Estimates for ideal, clean interfaces

| Formula | Theory | Remark | Interfacial work of separation [J/m^2] |
|---|---|---|---|
| InTe(110) deposited on TiGa$_3$(001) | ML-predicted r²SCAN+rVV10 | - | 1.49 |
| cubic TaN(100) deposited on Li$_3$Sb(100) | ML-predicted r²SCAN+rVV10 | this method failed a lab check: work of separation | 1.14 |
| ZrIr$_3$(111) deposited on hexagonal La(0001) | ML-predicted r²SCAN+rVV10 | - | 3.65 |
| I4/mmm KAgO(110) on I4/mmm K2HgO2(110) | ML-predicted r²SCAN+rVV10 | - | 0.69 |